Predictions of a model fitted to DFT for materials that may not exist (not first-principles results)

We ran ML-r²SCAN+U on trigonal SrNbP2O8 (P-3m1, #164) and found that its second-order elastic constant C12 is 77 GPa.

We ran ML-r²SCAN on Co4CuPd2Au3 (P4/mmm) and found that its second-order elastic constant C12 is 109 GPa.

When trigonal Ba3Se2Te (P-3m1, #164) is calculated with ML-r²SCAN+rVV10, the second-order elastic constant C12 is 20 GPa.

When tetragonal Nb5RhPt4 (P4/mmm, #123) is calculated with ML-r²SCAN, the second-order elastic constant C12 is 89 GPa.

We ran ML-r²SCAN+rVV10 on monoclinic C12H16Br2Ga2Na2O7S2 (C2, #5) and found that its second-order elastic constant C12 is 10 GPa.

When MnV4O5 (P63/mmc) is calculated with ML-r²SCAN+U, the second-order elastic constant C12 is 112 GPa.

We ran ML-r²SCAN+rVV10 on GeOS (P1) and found that its second-order elastic constant C12 is 16 GPa.

We ran ML-r²SCAN on orthorhombic Ba6AlIn2 (Immm, #71) and found that its second-order elastic constant C12 is 11 GPa.

When tetragonal Ba2NF (I41/amd, #141) is calculated with ML-r²SCAN, the second-order elastic constant C12 is 31 GPa.

When tetragonal Ag2Ru5Cu (I4/mmm, #139) is calculated with ML-r²SCAN, the second-order elastic constant C12 is 145 GPa.

We ran ML-r²SCAN+rVV10 and r²SCAN on monoclinic Rb3CeBi2Se6 (C2/m, #12) and found that its second-order elastic constant C12 is 22 GPa.

When monoclinic CaBiGa (C2/m, #12) is calculated with ML-r²SCAN, the second-order elastic constant C12 is 26 GPa.